Formula, Method, Shortest interatomic distance across the interface [Å]
orthorhombic YGe3(021)/bcc Cr(100), ML-r2SCAN+rVV10, 2.45